# Machine-learning estimates for materials that may not exist

GaAl2BN4 (R3) by ML-r2SCAN => modulus of rigidity (G) 135 GPa
hexagonal Si$_{4}$WS$_{8}$ (P6$_{3}$/mmc) by ML-r2SCAN => modulus of rigidity (G) 14.9 GPa
orthorhombic TbMnSi$_{2}$ (Cmcm) by ML-r2SCAN => modulus of rigidity (G) 73 GPa
tetragonal Sr$_{2}$Al$_{2}$TiO$_{7}$ (P$\bar{4}$2$_{1}$m) by ML-r2SCAN => modulus of rigidity (G) 45.3 GPa
triclinic Ga$_{9}$As$_{8}$N (P1) by ML-r2SCAN => modulus of rigidity (G) 48.8 GPa
rhombohedral Ba$_{6}$Ta$_{3}$Nb$_{3}$Co$_{16}$Mo$_{2}$ (R3m) by ML-r²SCAN+rVV10 => modulus of rigidity (G) 28.6 GPa
orthorhombic ZrGe$_{3}$ (Cmcm) by ML-r2SCAN => modulus of rigidity (G) 73 GPa
triclinic Li$_{4}$Ti$_{2}$Cr$_{4}$Ir$_{3}$O$_{20}$ (P1) by ML-r²SCAN+U => modulus of rigidity (G) 78 GPa